Calculated results with some random noise added

compound; system; functional; remark; result
monoclinic HfO2; S_O-N_i complex; approximate HSE06; "S_O–N_i(-1) can rearrange into a lower defect; S_O–N_i can rearrange into a lower defect; N_i can rearrange into a lower defect; a level of S_O–N_i may be missing"; binding energy of the complex formed via S_O(0) + N_i(-1) → S_O–N_i(-1) 0.19 eV
diamond-cubic Ge; interstitial Li as a nearest neighbour of Si at a site normally held by Ge; approximate HSE06; -; E_B (neutral) 0 eV
h-BN; C on N's site next to Si on B's site; approximate HSE06; C_N–Si_B(-2) may not be converged; binding energy (attraction positive) for C_N(-1) + Si_B(-1) → C_N–Si_B(-2) -0.07 eV
bixbyite In2O3; Mg_In-V_O pair; approximate HSE06; the host may rearrange around Mg_In(+1); complex binding energy with E_F at the host's own trapped hole's level 0.16 eV
zinc-blende GaAs; nearest-neighbor pair of Se on the As site and an In atom occupying a Ga site; approximate HSE06; -; binding energy at E_F = the valence band's top 0.19 eV
wurtzite GaN; Si at a Ga site beside Cd in place of one Ga atom; approximate HSE06; -; binding energy with pair and constituents neutral 3.49 eV
c-Si; single Si vacancy paired with N substituting for Si at nearest-neighbour distance; approximate HSE06; -; binding energy of the +1 complex 2.28 eV
β-Ga2O3; one Hf atom in place of a host Ga atom next to C substituting for O; approximate HSE06; "the host may rearrange around C_O–Hf_Ga(+3); the host may rearrange around C_O(+2)"; pair binding energy at total charge +3 -1.65 eV